| compound | symmetry | method | ε_elec from r2SCAN |
|---|---|---|---|
| ordered K0.5Rb0.5MgAlF6 | Imma, orthorhombic | ML-DFT (r2SCAN) | 1.92 |